Machine-learning estimates, not calculations

With ML-HSE06, we obtain for P on Ge's site next to Ru on Ge's site in Ge-I (remark: shallow levels aren't counted) a transition level above valence band (+2/+1) of 0.11 eV.
With ML-predicted HSE06, we obtain for the Ge_Si-Pd_Si pair in 4H-SiC (remark: shallow levels aren't counted) a ε(0/-1) referenced to the valence band edge of 1.18 eV.
With estimated HSE06, we obtain for the As_N-Ti_Al complex in wurtzite AlN (remark: shallow levels aren't counted) a +2/+1 charge-state transition energy above the VBM of 0.54 eV.
With ML-predicted HSE06, we obtain for a vacancy of Ge next to interstitial Cl in tetragonal GeO2 (remark: shallow levels aren't counted) a transition level above valence band (+3/+2) of 0.01 eV.
With surrogate HSE06, we obtain for a nearest-neighbor pair of In on the Si site and Ag in place of one Si atom in beta-Si3N4 (remark: shallow levels aren't counted) a thermodynamic charge transition level (+1/0) from the valence band of 0.04 eV.
Calculations on the As_Cd-Cl_i pair in zinc-blende CdTe with estimated HSE06 (remark: shallow levels aren't counted) yield a location of ε(+2/0) above the valence band edge of 0.29 eV.
Calculations on the Sr_Zn-V_Zn pair in zincite (ZnO) with surrogate HSE06 (remark: shallow levels aren't counted) yield a transition level above valence band (+1/0) of 0.5 eV.
With estimated HSE06, we obtain for the C_B-F_i complex in cubic BN (remark: shallow levels aren't counted) a +2/+1 level relative to the VBM of 0.3 eV.
Calculations on a complex of a Hf_Sn substitution and substitutional W on the Sn sublattice in α-SnO (space group P4/nmm) with estimated HSE06 (remark: shallow levels aren't counted) yield a thermodynamic charge transition level (+2/+1) from the valence band of 0.46 eV.
With ML-predicted HSE06, we obtain for Ca on In's site next to interstitial Ni in zinc-blende InP (space group F-43m) (remark: shallow levels aren't counted) a ε(+1/0) − E_V of 0.62 eV.
With ML-estimated HSE06, we obtain for a single Sc atom replacing Hf with a single Fe atom replacing Hf as its nearest neighbour in monoclinic HfO2 (remark: shallow levels aren't counted) a 0/-1 ionization level above the VBM of 0.98 eV.
Calculations on F on the As sublattice directly beside the H_i defect in cubic BAs (space group F-43m) with estimated HSE06 (remark: shallow levels aren't counted) yield a position of the +1/0 level above the VBM of 1.04 eV.
With ML-HSE06, we obtain for carbon substituting for aluminum paired with a gallium atom occupying an oxygen site in α-Al2O3 (remark: shallow levels aren't counted) a +2/0 ionization level above the VBM of 3.4 eV.
Calculations on the 1NN complex of Ca at a site normally held by W with La on the W sublattice in 2H-WS2 (space group P63/mmc) with ML-predicted HSE06 (remark: shallow levels aren't counted) yield a transition level above valence band (-1/-2) of 1.05 eV.
Calculations on the nearest-neighbour configuration of a single Mg atom replacing La and Mn at an interstitial site in rhombohedral LaAlO3 (space group R-3c) with estimated HSE06 (remark: shallow levels aren't counted) yield a thermodynamic +3/+2 level above the valence band of 1.32 eV.
With estimated HSE06, we obtain for substitutional Na on the Zn site with the N_O substitutional defect as its nearest neighbour in crystalline InGaZnO4, with Ga and Zn ordered in rows (remark: shallow levels aren't counted) a ε(+4/+3) above the valence band maximum of 0.71 eV.